ML-r2SCAN predicts that a SnAl4O7(110) slab (#31) (from the bulk band edges) has a VBM depth below vacuum of 6.92 eV. ML-r²SCAN+rVV10 predicts that the (10-12) surface of CdSe (P3221) (from the bulk band edges) has a VBM depth below vacuum of 5.88 eV. ML-HSE06 predicts that a BaAg2O2(10-13) slab (#164) (from the bulk band edges) has a VBM depth below vacuum of 4.61 eV. ML-HSE06 gives a NpUO5(100) slab (#19) (from the bulk band edges) a VBM depth below vacuum of 6.96 eV.